Rough figures, taken from calculations and perturbed at random

Within approximate DFT-HSE06, Mg_{In}-Si_{In} in bixbyite In2O3 (remark: the host may rearrange around Mg_In–Si_In(+2)) is found to have a double donor level (+2/+1) below E_c of 1.92 eV.
Ga_{Si}-Li_{i} in α-quartz SiO2 [P3221, trigonal] was studied in approximate DFT-HSE06 (remark: Ga_Si–Li_i can rearrange into a lower defect), where its donor level (+1/0) below E_c equals 7.48 eV.